Machine-learning estimates, not calculations

crystal & space group & system & method & remark & result \\
\hline
monoclinic HfO2 & P21/c & Al on Hf's site next to a vacancy of Hf & ML-DFT-HSE06 & shallow levels aren't counted & acceptor level (-/0) above E_v 1.23 eV \\
wurtzite AlN & - & interstitial N adjacent to a substitutional Li impurity at the Al site (N(i)–Li(Al)) & ML-estimated DFT-HSE06 & shallow levels aren't counted & donor level (0/+) above E_v 1.43 eV \\
rutile (TiO2) & - & substitutional C impurity at the Ti site adjacent to a substitutional B impurity at the Ti site (C(Ti)–B(Ti)) & ML-estimated DFT-HSE06 & shallow levels aren't counted & transition level (+/3+) above E_v 0.48 eV \\
c-Si & - & substitutional Te impurity adjacent to a substitutional Ag impurity (Te(Si)–Ag(Si)) & surrogate DFT-HSE06 & shallow levels aren't counted & acceptor level (-/0) above E_v 0.91 eV \\